Machine-learning estimates, not calculations

1. P-3m1 TiSe2(0001) on Pnma LaGaO3(110): surrogate r2SCAN+rVV10 (remark: this method failed a lab check: work of separation) separation work 0.33 J m-2
2. C2/m NbTe2(20-1) on P21/m TaS3(10-1): surrogate r2SCAN+rVV10 separation work 0.27 J m-2
3. Sc3InN (100)/BAsO4 (100) interface: surrogate r2SCAN+rVV10 (remark: this method failed a lab check: work of separation) separation work 3.53 J m-2
4. TmAu (110)/rhombohedral InSe (0001) interface: surrogate r2SCAN+rVV10 (remark: this method failed a lab check: work of separation) separation work 1.12 J m-2
5. Ti (0001)/PbWO4 (001) (scheelite type) interface: surrogate r2SCAN+rVV10 (remark: this method failed a lab check: a work of adhesion's change between two substrates) ideal work of separation (W_sep) 3.11 J m-2
6. Zn (0001)/TiTe2 (0001) interface: surrogate r2SCAN+rVV10 separation work 0.6 J m-2
7. Nb (110)/TeO2 (101) (paratellurite type) interface: surrogate r2SCAN+rVV10 (remark: this method failed a lab check: a work of adhesion's change between two substrates) ideal work of separation (W_sep) 3.51 J m-2
8. Re (10-11)/ZnSnO3 (11-20) interface: surrogate r2SCAN+rVV10 (remark: this method failed a lab check: work of separation) separation work 3.1 J m-2
9. Pm-3m BaZrO3(100) on Fd-3m ZnAl2O4(100): surrogate r2SCAN+rVV10 separation work 2.21 J m-2
10. BaSiF6 (10-10)/Sc4C3 (100) interface: surrogate r2SCAN+rVV10 separation work 1.07 J m-2
11. BP (100)/CdTe (100) interface: surrogate r2SCAN+rVV10 separation work 1.58 J m-2
12. Ca (111)/TaN-terminated TaN (10−11) (tungsten carbide structure) interface: surrogate r2SCAN+rVV10 (remark: this method has passed no lab check, and failed one on pairs that react) ideal work of separation (W_sep) 2.67 J m-2
13. Pm-3n Mo3Si(100) on P63/mmc Tm(10-10): surrogate r2SCAN+rVV10 separation work 3.47 J m-2
14. Ba3SnO (111)/ZrTe (10-10) interface: surrogate r2SCAN+rVV10 separation work 1.16 J m-2
15. Nb (110)/Bi2MgO6 (100) interface: surrogate r2SCAN+rVV10 (remark: this method failed a lab check: work of separation) separation work 6.09 J m-2
16. Y3Ge4 (001)/PrHg (110) interface: surrogate r2SCAN+rVV10 separation work 1.72 J m-2
17. TiB (101)/V3B4 (001) interface: surrogate r2SCAN+rVV10 separation work 4.77 J m-2
18. ThTe (110)/Ge (100) interface: surrogate r2SCAN+rVV10 (remark: this method failed a lab check: work of separation) separation work 1.64 J m-2
19. TiAl (101)/ScPO4 (100) (zircon type) interface: surrogate r2SCAN+rVV10 (remark: this method failed a lab check: a work of adhesion's change between two substrates) ideal work of separation (W_sep) 0.88 J m-2
20. P6/mmm NbAu2(10-10) on Fm-3m K2S(111): surrogate r2SCAN+rVV10 (remark: this method failed a lab check: work of separation) separation work 1.3 J m-2
21. Ti3Ge (110)/La2SiO5 (100) interface: surrogate r2SCAN+rVV10 (remark: this method failed a lab check: work of separation) separation work 1.62 J m-2
22. P63/mmc Ti3AlC2(0001) on R-3c LaCuO3(11-20): surrogate r2SCAN+rVV10 separation work 7 J m-2
23. Fe (100)/PbF2 (110) interface: surrogate r2SCAN+rVV10 (remark: this method failed a lab check: work of separation) separation work 1.14 J m-2
24. Fm-3m Ir2P(100) on F-43m NbRuSb(100): surrogate r2SCAN+rVV10 (remark: this method failed a lab check: work of separation) separation work 4.15 J m-2
25. ZrGe2 (010)/Sr (0001) interface: surrogate r2SCAN+rVV10 separation work 2.27 J m-2
26. TaMoN (001)/hexagonal La (0001) interface: surrogate r2SCAN+rVV10 separation work 2.12 J m-2
27. Au (100)/rhombohedral CuAlO2 (01-12) interface: surrogate r2SCAN+rVV10 (remark: this method failed a lab check: work of separation) separation work 1.05 J m-2
28. PaAs (100)/YCuS2 (100) interface: surrogate r2SCAN+rVV10 (remark: this method failed a lab check: work of separation) separation work 1.14 J m-2
29. Ba3As14 (011)/HfSiO4 (101) interface: surrogate r2SCAN+rVV10 separation work 0.55 J m-2
30. Im-3m W(110) on C2/m Ni3Sn4(001): surrogate r2SCAN+rVV10 separation work 3.54 J m-2
31. TbMg (110)/SnSe (010) [Cmcm] interface: surrogate r2SCAN+rVV10 (remark: this method failed a lab check: work of separation) separation work 1.56 J m-2
32. I4/mcm CsN3(110) on R-3m CaGa2As2(10-14): surrogate r2SCAN+rVV10 separation work 0.2 J m-2